Estimates, from a fitted model

We note that Zr8Rh intermetallic has an ML-estimated temperature of fusion of 1366 K.
We note that the cerium carbide CeC has an ML-estimated temperature of fusion of 1957 K.
We note that BiF9PbSr has an ML-estimated temperature of fusion of 987 K.